# Surrogate-model predictions (not first-principles results)

Formula; Symmetry; Case; Functional; Result
NbGa6Pd6Rh2Au5; P4mm; -; ML-DFT (r2SCAN); phonon free energy at 100 K 17.4 meV per atom
Ba2Cu2TiSe5; C2/m; at T = 300 K; ML-r²SCAN+rVV10; polycrystalline lattice thermal conductivity (100 nm grain size) 1.10 W/mK